Machine-learning estimates, not calculations

{"formula": "film of Pm-3m ZrRh3(100) on R-3m KErTe2(0001)", "xc": "estimated r2SCAN+rVV10", "remark": "this method failed a lab check: work of separation", "work of interfacial separation [J m-2]": 0.51}